Estimated by a model fitted to DFT

compound, space group, case, functional, result
4H-SiC, P63mc, "In on Si's site next to vanadium (V, which isn't a vacancy) on Si's site", ML-predicted DFT-HSE06, binding energy (positive if they attract) (between neutral defects) 1.43 eV
HfZrO4, Pc, "Ga_Zr-La_Hf pair, an ordered alloy", ML-predicted HSE06, binding energy (positive if they attract) (Fermi level at the host's own trapped hole's level) 1.05 eV
ferroelectric orthorhombic HfO2, -, nearest-neighbor pair of Te substituting for O and a N atom occupying an O site, surrogate HSE06, binding energy of the complex formed via N_O(-1) + Te_O(-2) → N_O–Te_O(-3) 0.06 eV
B1 MgO, -, complex of an In atom occupying a Mg site and substitutional Na on the Mg sublattice, ML-estimated HSE06, binding energy (positive if they attract) (In_Mg(+1) + Na_Mg(-1) → In_Mg–Na_Mg(0)) 0.38 eV
wurtzite ZnO, -, interstitial Mn atom adjacent to an empty Zn lattice site, surrogate HSE06, fixed-charge binding energy for v_Zn(-1) + Mn_i(+2) → v_Zn–Mn_i(+1) 4.57 eV
α-quartz GeO2, P3121, nearest-neighbor pair of Sn at a Ge site and Fe in place of one Ge atom, surrogate HSE06, "binding energy, neutral complex from neutral partners 0.13 eV"
α-quartz SiO2, P3221, substitutional S on the O site next to Hf at a site normally held by Si, ML-estimated HSE06, binding energy (positive if they attract) (between neutral defects) 0.08 eV
cubic BN, -, Cd on B's site next to interstitial H, ML-estimated HSE06, equilibrium binding energy at the conduction band's bottom -0.16 eV
zircon-type HfSiO4, -, C on Si's site next to La on Hf's site, ML-estimated HSE06, "energy lowering upon pairing, C_Si(+2) + La_Hf(0) → C_Si–La_Hf(+2) 0.85 eV"
zinc-blende ZnTe, -, Ga_Zn-V_Te complex, surrogate HSE06, charge-neutral pair binding energy 0.54 eV
zinc-blende GaAs, -, Cl_As-Hf_Ga pair, estimated HSE06, neutral binding energy 0.62 eV
bulk 2H-MoS2, -, nearest-neighbor pair of a Sc atom occupying a Mo site and K in place of one Mo atom, ML-HSE06, binding energy (positive if they attract) (K_Mo(-1) + Sc_Mo(-1) → K_Mo–Sc_Mo(-2)) 0.64 eV
rutile SnO2, P42/mnm, Fe_i defect immediately neighbouring a single Sc atom replacing Sn, surrogate HSE06, charge-neutral pair binding energy 2.85 eV
wurtzite GaN, -, "nearest-neighbor pair of an extra, interstitial iron atom and a Na_Ga substitution", surrogate HSE06, binding energy (attraction positive) for Na_Ga(-1) + Fe_i(+2) → Na_Ga–Fe_i(+1) 2.87 eV
β-Ga2O3, C2/m, nearest-neighbor pair of Zr on the Ga site and P replacing an O atom, ML-predicted HSE06, binding energy (positive if they attract) (Fermi level at the host's own trapped hole's level) -1.76 eV
zinc-blende InP, -, Ga_P-Si_In complex, estimated HSE06, binding energy (positive if they attract) (Ga_P(-1) + Si_In(+1) → Ga_P–Si_In(0)) 0.78 eV
zinc-blende ZnSe, -, Fe_i interstitial beside a Li atom occupying a Zn site, surrogate HSE06, pair binding energy at total charge 0 0.66 eV
germanium, -, single In atom replacing Ge immediately neighbouring Mn occupying one Ge site, surrogate HSE06, charge-conserving binding energy for In_Ge(-1) + Mn_Ge(0) → In_Ge–Mn_Ge(-1) 0.24 eV
beta-Si3N4, -, complex of Sn on the Si sublattice and C on the Si sublattice at nearest-neighbour separation, ML-predicted HSE06, complex binding energy for total charge -4 -0.02 eV
sinoite (Si2N2O), -, Ag on Si's site next to interstitial O, surrogate HSE06, "binding energy, neutral complex from neutral partners 1.27 eV"
wurtzite AlN, P63mc, nearest-neighbor pair of Zr in place of one Al atom and substitutional Sn on the Al sublattice, ML-HSE06, binding energy (positive if they attract) (between neutral defects) 1.44 eV
diamond cubic Si, -, C_Si-Si_i pair, ML-predicted HSE06, binding energy of the pair in charge state 0 1.39 eV
ceria (CeO2), -, Ga substituting for Ce adjacent to a single Cu interstitial, surrogate HSE06, fixed-charge binding energy (q = +2) 1.29 eV
cubic diamond (C), -, interstitial O atom adjacent to substitutional Bi on the C site, surrogate HSE06, binding energy for E_F pinned at the conduction band's bottom 1.17 eV